According to ML-r2SCAN+rVV10 on a learned potential's paths, Mg$_\text{i}$ diffusion in zinc-blende magnesium monosulfide (ion charge: 2, path: the easiest) has a migration energy ΔE$_{m}$ of 1.02 eV.

According to ML-HSE06 with spin–orbit coupling, the interface of AlGaAs (Al fraction 0.375) with ZnSeTe (Te fraction 0.1875), coherently strained to (001)-oriented Zn$_{0.75}$Cd$_{0.25}$Se (remark: this method failed a lab check) has a CBO (ZnSe$_{0.8125}$Te$_{0.1875}$ − Al$_{0.375}$Ga$_{0.625}$As) of -0.09 eV.

According to ML-r2SCAN+U, IrVCaO$_{5}$ (P2$_{1}$/c) has a hole mass of 2.55 m0.

At the ML-DD-RSH-CAM level, a vacant O site in CaSiP$_{2}$O$_{8}$ (C2/m) (remark: further charges may be stable) shows a trap level E$_{t}$ − E$_{v}$ (0/1-) of 8.35 eV.

At the ML-r2SCAN+rVV10 level, barium(110) in contact with zinc oxide (10−10) (wurtzite structure) (remark: this method failed a lab check) shows a work of separation (WoS) of 1.64 J/m².

According to ML-r2SCAN+rVV10 with HSE06 band edges, a nickel monoboride (110) [Cmcm] contact to Cu$_{2}$HgSiTe$_{4}$(110) [I-42m] (remark: this method failed a lab check) has an electron injection barrier of 0.38 eV.

According to ML-r2SCAN+U, Ni$_{4}$MnLi$_{4}$O$_{7}$ (Cc) has a conduction-band effective mass of 4.6 m0.

According to ML-HSE06 with spin–orbit coupling, the interface of GaAsSb (Sb fraction 0.5) with InAsP (P fraction 0.75), coherently strained to (001)-oriented InP (remark: this method failed a lab check) has a VBO (GaAs$_{0.5}$Sb$_{0.5}$ − InAs$_{0.25}$P$_{0.75}$) of 0.64 eV.